These calculated values have been blurred a little, so none is exact

| Compound | Space group | Case | Functional | Result |
|---|---|---|---|---|
| HfO2 | P21/c | Ag(i) with charge +1, monoclinic | approximate r2SCAN | diffusion barrier (in all three dimensions) 2.67 eV |
| sapphire (Al2O3) | - | one C atom in place of a host O atom next to F on the O sublattice | approximate HSE06 | pair binding energy (C_O(+2) + F_O(+1) → C_O–F_O(+3)) -0.37 eV |